Lu2BiO2 (P-3m1), (0001) surface by ML-r²SCAN => surface energy σ 0.80 J m⁻²
orthorhombic Ba2SeS(111) surface (Pmmn) by ML-r²SCAN+rVV10 => surface energy σ 0.58 J m⁻²
orthorhombic CuS2(130) surface (Pnnm) by ML-r²SCAN+rVV10 => surface energy σ 0.55 J m⁻²
hexagonal Sc5Pt3C(11-20) surface (P63/mcm) by ML-r²SCAN => surface energy σ 1.47 J m⁻²
SnO (P63mc), (10-10) surface by ML-r²SCAN => surface energy σ 0.27 J m⁻²
monoclinic Na2LiGaF6(100) surface (P21/c) by ML-r²SCAN => surface energy σ 0.59 J m⁻²
monoclinic Na3Sc2NpSe6(20-1) surface (C2/m) by ML-r²SCAN => surface energy σ 0.45 J m⁻²
Hf6AuAl2 (P-62m), (10-11) surface by ML-r²SCAN => surface energy σ 2.03 J m⁻²
tetragonal ZnAlON(101) surface (P42/m) by ML-r²SCAN+U => surface energy σ 1.55 J m⁻²
PdSc (P63/mmc), (10-10) surface by ML-r²SCAN => surface energy σ 1.32 J m⁻²
monoclinic TlEr3Te2(10-1) surface (C2/m) by ML-r²SCAN => surface energy σ 0.61 J m⁻²
orthorhombic La2PdPt3Se2S5(101) surface (Pbam) by ML-r²SCAN+D4 => surface energy σ 0.88 J m⁻²